According to ML-r2SCAN meta-GGA, Sr3Ti6Zn6Pd2 [P4/mmm] has a transverse sound speed of 2.43 km/s.
According to ML-r2SCAN meta-GGA, NbRhCu [Imm2] has a transverse sound speed of 2.61 km/s.